Task: estimate the ML-r2SCAN meta-GGA result for Ag₇Sn₂Pd₃ in R32.
Answer: plasma frequency ωp 5.6 eV

Task: estimate the ML-r2SCAN meta-GGA result for LaMg₃Pd in P2₁2₁2.
Answer: plasma frequency ωp 2.8 eV

Q: What does ML-r2SCAN meta-GGA give for Al₂Ir₅Nb in Pbam?
A: The plasma frequency ωp is 2.9 eV.

Task: estimate the ML-r2SCAN meta-GGA result for Sr₁₅Al₂Fe₄Ni₆Au₃ in Cmmm.
Answer: plasma frequency ωp 1.6 eV